Estimates, from a fitted model

For each compound: ML-estimated a-axis length [Å]; ML-estimated energy of formation [eV per atom]
YGa₇Pd₃ (R3̄c, no. 167): 8.83 -0.60
Tl₂CdGeSe₄ (I4̄2m, no. 121): 7.97 -0.46
Ca₂In₃Co (P6/mmm, no. 191): 8.12 -0.39
Na₈PtO₆ (R3̄, no. 148): 7.94 -1.48
AsSn₁.₂₈Sb₁.₇₂ (Im3̄, no. 204): 8.19 -0.08
LaTiAgS₄ (P4/nmm, no. 129): 7.25 -1.55
ScC₄Ge₁₂ (Im3̄, no. 204): 7.55 0.12
KSrP (P6̄2m, no. 189): 8.04 -0.89
La₂Hf₃CoO₁₀ (I4/mmm, no. 139): 4.698 -3.47
Ti₀.₂V₀.₈C (Fm3̄m, no. 225): 4.640 -0.63
Zr₀.₇Ti₀.₃Fe₁.₃₃Sb (F4̄3m, no. 216): 6.74 -0.52
BaFe₁.₉₁Co₀.₀₉As₂ (I4/mmm, no. 139): 3.957 -0.62
CsFe₂P₉ (P6/mmm, no. 191): 8.11 -0.36
BaFePF (P4/nmm, no. 129): 4.033 -2.05
CsRuO₄ (I4₁/a, no. 88): 6.263 -1.22
Pm-3m Cd0.0198Cu3Pd0.9692N: 3.942 0.03
Zr₂InNi₂Bi (I4̄2d, no. 122): 6.75 -0.62
Ce₃InC₀.₉₁₅₃B₀.₀₁₈₇N₀.₀₂₅ (Pm3̄m, no. 221): 5.264 -0.53
I4/mmm Tb10CeV2: 8.53 -0.04
ScPd₂ (Fd3̄m, no. 227): 7.56 -0.81
Fd-3m As4Ba2P: 9.97 -0.81
P4/nmm ZrAs0.954Cu0.636Se0.39: 3.849 -0.99
NaCoCrF₆ (P321, no. 150): 7.33 -2.77
Cu₂S₀.₈₃Se₃.₁₇SnZn (I4̄, no. 82): 5.547 -0.51
LaAg₀.₁Au₀.₉Sb₂ (P4/nmm, no. 129): 4.479 -0.83
Fm-3m CsLaF4: 6.90 -3.97
LiYTiO₄ (P4/nmm, no. 129): 4.154 -3.36
TmNiGa₄Ge₂ (R3̄m, no. 166): 4.098 -0.45
La₂Pb₂Se₇ (Fd3̄m, no. 227): 9.26 -1.25
KCr₂FeO₈ (P3̄m1, no. 164): 5.249 -1.79
BaSrHfTiO₆ (F4̄3m, no. 216): 6.049 -3.57
P6/mmm TaMn6Sn6: 5.585 -0.08